Rough figures, taken from calculations and perturbed at random.

The table lists the approximate DFT (r2SCAN) segregation energy per defect for a Σ7(123) Mo GB whose interstitial site 1 is occupied by C as about -1.9 eV.
Using approximate r2SCAN+rVV10 with HSE06 band edges, we find that the electron barrier for orthorhombic chromium monoboride (010) deposited on orthorhombic barium iodide (100) (remark: this method failed a lab check: a barrier's change between two metals on one substrate) is about 1.87 eV.
The electron barrier from the first layer into the second obtained with approximate HSE06 with spin–orbit coupling for the junction between GaAs$_{0.5625}$P$_{0.4375}$ and In$_{0.25}$Ga$_{0.75}$P on GaAs(001) is about -0.02 eV.
What does approximate DFT (r2SCAN) give for the transition level above valence band (+3/+2) of the oxygen-silicon pair (O$_{\mathrm{i}}$–Si$_{\mathrm{La}}$) in A-type lanthanum oxide? -0.8 eV.
For interstitial titanium (Ti$_{\mathrm{i}}$) diffusion in hafnium oxide (HfO$_{2}$) (Pca2$_{1}$, polar orthorhombic, +4 charge state), the migration barrier (along [0 0 1]) at the approximate DFT (r2SCAN) level of theory is 2.7 eV.
The entry for the tantalum-carbon pair (Ta$_{\mathrm{Zr}}$–C$_{\mathrm{O}}$) in baddeleyite (zirconia) (remark: at or just beyond a band edge in HSE06) records the approximate DFT (r2SCAN) transition level above valence band (-1/-2) as 4.5 eV.
The approximate PBE0 value of the transition level above valence band (0/-1) for the vacancy-calcium pair (Va$_{\mathrm{O}}$–Ca$_{\mathrm{Al}}$) in α-alumina is about 5.3 eV.
The value we adopt for the approximate r2SCAN+rVV10 work of separation of the cubic potassium zinc fluoride (110)/orthorhombic lanthanum indate (100) interface is 1.98 J/m².
